Rough figures, taken from calculations and perturbed at random.

With exchange and correlation described by approximate r²SCAN, the segregation energy from bulk Ge for Al in place of Ge or Si at the interface of Si0.5Ge0.5 on Ge(001) (0.78×10¹⁴ per cm²) (remark: the alloy is an ordered stand-in) is about 0.0 eV.
At the approximate r²SCAN+rVV10 with HSE06 band edges level, the conduction band discontinuity ΔEc (positive if higher in the film) for Bi2Se3O10(110) (C2/c)/SnSb2Te4(0001) (R-3m) is 2.03 eV.
We consider the V_Si–H_i pair in beta-silicon nitride (remark: the host may rearrange around v_Si–H_i(+1); v_Si can rearrange into a lower defect), for which the approximate r²SCAN Eb (energy cost of separating the pair) for V_Si^× + H_i^• → (V_Si-H_i)^• is 1.97 eV.
Result for the Al_Hf–Ti_Hf pair in ferroelectric orthorhombic hafnia (remark: Al_Hf–Ti_Hf(-8) may not be converged; some electrons of Al_Hf–Ti_Hf(-8) may be the host's own), approximate PBE0 level, (8-/3-) thermodynamic transition level above the valence band edge: about 6.7 eV.
